{"formula": "cubic BaSrIrTaO6", "sg": "No. 216", "case": "(110) surface plane", "xc": "ML-DFT (r2SCAN)", "surface energy [J/m²]": 1.64}